The following values are all machine-learning estimates of the named functional's results, rather than calculations or measurements. Some random noise has been added.

The table lists the estimated r2SCAN relaxed work of separation for the W(110)-on-rock salt-type HfC(001) interface carrying 14.0 atoms/nm² of S (remark: not checked against measurements) as 0.90 J/m2.
When Zr-ended orthorhombic perovskite-type CaZrO3(010) coated with Ru(0001), with O impurities at 6.2e14 cm⁻² at the boundary (remark: this method failed a lab check: a work of adhesion's change between two substrates) is treated with estimated r2SCAN+rVV10, the interfacial work of separation is about 1.1 J/m².
Next is Co at an interstitial site and one Ge atom in place of a host Si atom in adjacent positions in the SiC (F-43m) lattice, where estimated HSE06 puts the pairing energy (isolated neutral defects minus neutral pair, positive if bound) at 0.82 eV.
The bulk-to-interface transfer energy (dopant energy at the best interface site minus that in the semiconductor) for CoSi on Si(111) with the Sc interstitial at the interface (remark: an idealized interface), according to estimated r2SCAN, is -3.2 eV.
For the Nb(110)-on-BaO-ended BaTiO3(001) (cubic perovskite structure) interface carrying H at an areal density of 7.4 nm^-2 (remark: this method failed a lab check: a work of adhesion's change between two substrates), the estimated r2SCAN+rVV10 relaxed film-substrate work of separation is 0.73 J/m².
The estimated r2SCAN work of separation for the CuAu(101)/monoclinic tungsten trioxide-type WO3(001) boundary decorated with B at a dose of 7.4e14 cm^-2 (remark: not checked against measurements) is 0.9 J/m2.
Next is S at an interstitial site trapped by the vacancy-centred Mg4V cluster in Ge (Fd-3m), where estimated HSE06 puts the incremental binding energy (separate cluster and interstitial minus the combined complex, all neutral) at 5.21 eV.
The predicted interfacial dopant segregation energy for substitutional S at the interface of Hf2Pd on Si(001) (remark: an idealized interface), using estimated r2SCAN, is about -2.17 eV.
Applied to an added Ta atom on top of the layer with As substituting for Se as its nearest neighbour in monolayer WSe2, estimated HSE06 gives the defect binding energy (pair and separate parts all uncharged, positive means bound) as 0.66 eV.
What does estimated r2SCAN give for the work of adhesion (energy per area to part the interface into relaxed surfaces, leaving the impurity where the energy is lower) of C-ended WC(0001) (tungsten carbide structure) coated with Ru(0001), with P impurities at 6.2e14 cm⁻² at the boundary (remark: not checked against measurements)? 1.4 J/m².
Method: estimated HSE06; property: pairing energy (isolated neutral defects minus neutral pair, positive if bound); structure: the nearest-neighbour configuration of Mn at an interstitial site and one Ni atom in an interstitial position in Si2N2O; value: about 2.3 eV.
Modelling the Ru(0001)/rock salt-type TaN(001) boundary decorated with an amount of Cl equivalent to 1/2 ML (remark: this method has passed no lab check, and failed one on pairs that react) with estimated r2SCAN+rVV10, one finds that the relaxed work of separation is about 0.9 J/m².
Note that the estimated r2SCAN work of separation (relaxed, with the impurity staying on whichever surface gives the lower energy) for Ag(111) deposited over a sheet density of 1.7e14 C atoms per cm² on Hf-ended HfB2(0001) (aluminium diboride structure) (remark: not checked against measurements) is 2.9 J/m2.
Note that the estimated HSE06 binding energy (neutral pair relative to its separate neutral parts, positive if bound) for Ba substituting for Si with a single Mn interstitial as its nearest neighbour in Si is about 2.23 eV.
For one S atom adsorbed on the sheet with N at a site normally held by Mo as its nearest neighbour in monolayer MoTe2 (remark: all defects neutral), estimated HSE06 gives the defect-defect binding energy as 1.21 eV.
Note on SiGe, ordered as zinc blende (the real alloy is random) containing the Li-on-Si substitution and the Nb interstitial as nearest neighbours: defect binding energy (pair and separate parts all uncharged, positive means bound) with estimated HSE06 is about 2.48 eV.
Estimated neutral-pair binding energy for the first-neighbour pair formed by interstitial Na and the La_Mg substitutional defect in rock-salt MgO (estimated HSE06): 0.7 eV.
Density functional theory with estimated r2SCAN+rVV10 puts the relaxed work of separation (cost per unit area of detaching the film, with the impurity on the more favourable face) for the Cr(110)/Y2O3(110) (bixbyite structure) junction incorporating 7.6 atoms/nm² of N (remark: this method failed a lab check: a work of adhesion's change between two substrates) at 1.04 J/m2.
